Neither calculated nor measured, every value below is a machine-learned model's estimate of what the named method would find. Some random noise has been added.

We consider Ti3Pt5 on Si(111) with Al substituting for Si at the interface (remark: an idealized interface), for which the ML-predicted r2SCAN interface segregation energy is about -1.71 eV.
What does ML-predicted r2SCAN give for the segregation energy per dopant atom of an interface between NbNi3 (relaxed from COD 1522733) and Si(001) containing the Pt_i defect (remark: an idealized interface)? about -1.98 eV.
When a single Pd interstitial located at the SiGe(110)/TiNi boundary (remark: an idealized interface) is treated with ML-predicted r2SCAN, the best-site segregation energy (interface minus semiconductor interior) is -2.2 eV.
For the segregation energy per atom (most stable interface position minus a position inside the semiconductor) of the Mo3Ga (relaxed from COD 4003990)/Si(111) heterointerface hosting an extra Cu atom between lattice sites (remark: an idealized interface), ML-predicted r2SCAN yields -1.7 eV.
The short answer is that the ML-predicted r2SCAN interface segregation energy (lowest-energy interface site minus semiconductor bulk site) for an extra Ru atom between lattice sites at the NbB/Si(111) interface (remark: an idealized interface) is -2.2 eV.
With ML-predicted r2SCAN, the solute segregation energy (energy with the dopant at its preferred interface site less that with it in the semiconductor) for an interstitial S atom located at the SiGe(001)/amorphous Hf0.7Al0.3O1.59N0.18 boundary (remark: an idealized interface; a learned potential made the glass) is -1.6 eV.
ML-predicted r2SCAN | the Cl interstitial in the interfacial region of amorphous Ho0.7Si0.3O1.41N0.16/Ge(001) (remark: an idealized interface; a learned potential made the glass) | segregation energy (energy change on moving the dopant from inside the semiconductor to its most stable interface site) | -2.8 eV
The ML-predicted r2SCAN number for the bulk-to-interface segregation energy of Si occupying one Ge site at the boundary between Ge(001) and a film of Mo3Ge (A15) (remark: an idealized interface) is about -0.52 eV.
The short answer is that the ML-predicted r2SCAN dopant segregation energy for an interstitial Mn atom at the buried interface of Zn-covered Si(001) (remark: an idealized interface) is -1.47 eV.
For Ru at an interstitial site at the interface between amorphous Tb2O3 and Si(001) (remark: an idealized interface; a learned potential made the glass), ML-predicted r2SCAN gives the solute segregation energy (energy with the dopant at its preferred interface site less that with it in the semiconductor) as -0.9 eV.
Estimated segregation energy (negative when the best interface site is more stable than a site inside the semiconductor) for the TiSi2 (C54)/Ge(001) interface with the Pt interstitial (remark: an idealized interface) (ML-predicted r2SCAN): about -2.8 eV.
If ML-predicted r2SCAN is used for a single O interstitial at the Sb (arsenic type)/Si(111) interface (remark: an idealized interface), the resulting interfacial segregation energy is -0.2 eV.
Modelling an extra Au atom between lattice sites sitting between the Mg film and the SiGe(001) surface (remark: an idealized interface) with ML-predicted r2SCAN, one finds that the best-site segregation energy is -3.9 eV.
If ML-predicted r2SCAN is used for P substituting for Si at the junction of TiCr2 and Si(111) (remark: an idealized interface), the resulting energy of segregation (dopant at the optimal interface site minus dopant in the semiconductor) is -0.8 eV.
